Output of a DFT surrogate for materials that may not exist (not calculations).

ML-r²SCAN run on CsF₅NaNbO in Pbcn finished: shear modulus = 13.9 GPa
ML-r²SCAN+U run on MgO₆V₂Zn₂ in C2/m finished: shear modulus = 69 GPa
ML-r²SCAN run on CsO₈TaV₂ in P2₁/m finished: shear modulus = 19.1 GPa
ML-r²SCAN run on MnO₄P₂ in P4₂/mbc finished: shear modulus = 27.8 GPa
ML-r²SCAN run on Ge₄InNd₉Tb₃Te₃ in P6̄m2 finished: shear modulus = 36.5 GPa
ML-r²SCAN+U run on Mn₄O₁₂PbPtSr₆ in Pm finished: shear modulus = 49 GPa
ML-r²SCAN run on Ni₂O₆PtSr₃ in P4/mmm finished: shear modulus = 60 GPa
ML-r²SCAN+rVV10 run on C₈H₇NS₆ in P2₁/m finished: shear modulus = 5.9 GPa